Estimated by a model fitted to DFT

* zincite (OZn), Sr on the Zn site complexed with In on the Zn site: ML-HSE complex binding energy (neutral defects, energy cost of separating the pair) -0.03 eV
* zinc-blende AsGa in F-43m, Li on the Ga site complexed with Cu on the Ga site: surrogate HSE complex binding energy (Cu_Ga^0 + Li_Ga^- ⇌ (Cu_Ga-Li_Ga)^-, energy cost of separating the pair) 0.33 eV
* h-BN in P63/mmc, Ag on B's site next to Ga on B's site: ML-estimated HSE complex binding energy (Ag_B^+ + Ga_B^0 ⇌ (Ag_B-Ga_B)^+, energy cost of separating the pair) 0.59 eV
* zinc-blende GaSb in F-43m, Fe interstitial defect complexed with Te on the Sb site: ML-HSE complex binding energy (E_F at the VBM, energy cost of separating the pair) -0.18 eV
* CuAu-I ordered InGaAs2 in P-4m2, Sn on In's site next to interstitial In, an ordered alloy: ML-estimated HSE complex binding energy (Sn_In^+ + In_i^+ ⇌ (Sn_In-In_i)^2+, energy cost of separating the pair) -0.16 eV
* monoclinic Ga2O3, Sn on the Ga site complexed with Mo on the Ga site: ML-predicted HSE complex binding energy (Fermi level at the host's own trapped hole's level, energy cost of separating the pair) -1.07 eV
* fluorite CaF2, missing Ca atom complexed with Ge on the Ca site: ML-estimated HSE complex binding energy (E_F at midgap, energy cost of separating the pair) 1.91 eV
* zinc-blende InP in F-43m, C on P's site next to Sc on In's site: ML-HSE complex binding energy (C_P^- + Sc_In^0 + h⁺ ⇌ (C_P-Sc_In)^0, energy cost of separating the pair) 0 eV
* β-N4Si3 in P63/m, Cr interstitial defect complexed with Hf on the Si site: surrogate HSE complex binding energy (Hf_Si^2- + Cr_i^0 ⇌ (Hf_Si-Cr_i)^2-, energy cost of separating the pair) 1.39 eV
* rhombohedral LaAlO3 in R-3c, Sb on La's site next to interstitial Li: estimated HSE complex binding energy (E_F at the VBM, energy cost of separating the pair) 0.08 eV
* zinc-blende GaP, Zn on the Ga site complexed with F on the P site: ML-estimated HSE complex binding energy (neutral defects, energy cost of separating the pair) 2 eV
* low quartz (O2Si), H interstitial defect complexed with Ga on the Si site: ML-HSE complex binding energy (Ga_Si^0 + H_i^+ ⇌ (Ga_Si-H_i)^+, energy cost of separating the pair) 0.66 eV
* m-O2Zr, Ta on the Zr site complexed with Al on the Zr site: ML-predicted HSE complex binding energy (Al_Zr^- + Ta_Zr^+ ⇌ (Al_Zr-Ta_Zr)^0, energy cost of separating the pair) 0.34 eV
* ZrSiO4 in I41/amd, Sc on Zr's site next to Y on Zr's site: surrogate HSE complex binding energy (neutral defects, energy cost of separating the pair) 0.42 eV
* HfO4Zr in Pc, P on the O site complexed with Al on the Zr site, ordered alloy phase: estimated HSE complex binding energy (Al_Zr^- + P_O^7+ ⇌ (Al_Zr-P_O)^6+, energy cost of separating the pair) 3.35 eV
* hexagonal GaN, missing Ga atom complexed with Lu on the Ga site: ML-HSE complex binding energy (Lu_Ga^0 + v_Ga^3- ⇌ (Lu_Ga-v_Ga)^3-, energy cost of separating the pair) 0.51 eV
* monoclinic HfO2 in P21/c, C interstitial defect complexed with Nb on the Hf site: ML-predicted HSE complex binding energy (Nb_Hf^+ + C_i^2- ⇌ (Nb_Hf-C_i)^-, energy cost of separating the pair) 1.5 eV
* c-In2O3, O self-interstitial complexed with Ni on the In site: surrogate HSE complex binding energy (neutral defects, energy cost of separating the pair) 0.95 eV
* 4H-SiC in P63mc, Be on Si's site next to interstitial Ni: ML-HSE complex binding energy (Be_Si^- + Ni_i^+ ⇌ (Be_Si-Ni_i)^0, energy cost of separating the pair) 2.46 eV
* rutile (O2Ti), Mg on the Ti site complexed with In on the Ti site: estimated HSE complex binding energy (In_Ti^+ + Mg_Ti^0 ⇌ (In_Ti-Mg_Ti)^+, energy cost of separating the pair) 0.45 eV
* rutile GeO2 in P42/mnm, F interstitial defect complexed with B on the Ge site: estimated HSE complex binding energy (E_F at the VBM, energy cost of separating the pair) 1.45 eV
* zinc-blende ZnS in F-43m, Hf on Zn's site next to Se on S's site: ML-estimated HSE complex binding energy (neutral defects, energy cost of separating the pair) 0.28 eV
* diamond cubic Si in Fd-3m, vanadium interstitial defect complexed with O on a lattice site: estimated HSE complex binding energy (neutral defects, energy cost of separating the pair) 2.24 eV
* ceria (CeO2), Mn interstitial defect complexed with Ge on the Ce site: ML-HSE complex binding energy (Ge_Ce^0 + Mn_i^5+ ⇌ (Ge_Ce-Mn_i)^5+, energy cost of separating the pair) 1.31 eV
* MgO in Fm-3m, N interstitial defect complexed with As on the Mg site: surrogate HSE complex binding energy (neutral defects, energy cost of separating the pair) 3.56 eV
* HfO4Si in I41/amd, N on the O site complexed with Ag on the Si site: estimated HSE complex binding energy (Ag_Si^0 + N_O^4+ ⇌ (Ag_Si-N_O)^4+, energy cost of separating the pair) 5.15 eV
* zinc-blende GeSi, missing Si atom complexed with O on the Ge site, ordered alloy phase: estimated HSE complex binding energy (O_Ge^0 + v_Si^- ⇌ (O_Ge-v_Si)^-, energy cost of separating the pair) 2.55 eV
* theta-Al2O3 in C2/m, Mo on Al's site next to Re on Al's site: ML-estimated HSE complex binding energy (Mo_Al^+ + Re_Al^2+ ⇌ (Mo_Al-Re_Al)^3+, energy cost of separating the pair) -1.01 eV
* 2H-S2W in P63/mmc, As on the S site complexed with Al on the W site: ML-predicted HSE complex binding energy (Al_W^2- + As_S^- ⇌ (Al_W-As_S)^3-, energy cost of separating the pair) -0.77 eV
* GaInO4Zn in P2/m, Si on the In site complexed with Hf on the In site, ordered alloy phase: estimated HSE complex binding energy (E_F at midgap, energy cost of separating the pair) -0.04 eV
* hexagonal La2O3 in P-3m1, missing O atom complexed with C on the O site: ML-HSE complex binding energy (C_O^2- + v_O^2+ ⇌ (C_O-v_O)^0, energy cost of separating the pair) 1.19 eV
* rutile O2Sn in P42/mnm, F interstitial defect complexed with Hf on the Sn site: ML-estimated HSE complex binding energy (Hf_Sn^0 + F_i^+ ⇌ (Hf_Sn-F_i)^+, energy cost of separating the pair) 0.59 eV